ML-r2SCAN+U predicts that Cs$_2$NaCoF$_6$ [Immm] has a predicted volume deformation potential of the band gap a$_V$ of 0.1 eV.
ML-r²SCAN gives CsNb2PO4 [Pna21] a predicted volume deformation potential of the band gap a$_V$ of -0.2 eV.
ML-r²SCAN gives AgCuMgSiSe$_4$ [I-4] a predicted volume deformation potential of the band gap a$_V$ of -4.1 eV.
ML-r2SCAN+rVV10 gives K$_2$TiBr$_6$ (potassium hexabromotitanate) [Fm-3m] a predicted volume deformation potential of the band gap a$_V$ of 1.0 eV.
ML-r²SCAN predicts that Ba$_3$Al$_2$HfO$_8$ [P-3m1] has a predicted volume deformation potential of the band gap a$_V$ of -2.5 eV.
ML-r2SCAN+rVV10 gives Ca$_3$P$_2$ (calcium phosphide) [Ia-3] a predicted volume deformation potential of the band gap a$_V$ of 0.0 eV.
ML-r2SCAN+U gives Zn2CoTa2O8 [C2/c] a predicted volume deformation potential of the band gap a$_V$ of 3.3 eV.
ML-r2SCAN+rVV10 gives C$_4$K$_{12}$CoN$_2$O$_6$S$_2$ [P2$_1$/c] a predicted volume deformation potential of the band gap a$_V$ of -0.8 eV.
ML-r²SCAN gives BeGaAlSe$_4$ [I-4] a predicted volume deformation potential of the band gap a$_V$ of -1.6 eV.
ML-r²SCAN predicts that SrSeO$_3$ (strontium selenite) [Pnma] has a predicted volume deformation potential of the band gap a$_V$ of 0.7 eV.
ML-r²SCAN gives YB3O6 [Pca21] a predicted volume deformation potential of the band gap a$_V$ of -4.8 eV.
ML-r²SCAN gives CsMg$_2$AlMo$_3$O$_{13}$ [P2$_1$/c] a predicted volume deformation potential of the band gap a$_V$ of -0.3 eV.
ML-r2SCAN+U predicts that SmCuO$_3$ [Pnma] (remark: 4f levels left out) has a predicted volume deformation potential of the band gap a$_V$ of 0.6 eV.
ML-r²SCAN gives Cs$_2$Li$_3$Al$_2$CoC$_6$N$_8$ [Cc] a predicted volume deformation potential of the band gap a$_V$ of -1.1 eV.
ML-r²SCAN gives Ca$_2$LuBiO$_6$ [P2$_1$/c] a predicted volume deformation potential of the band gap a$_V$ of -5.1 eV.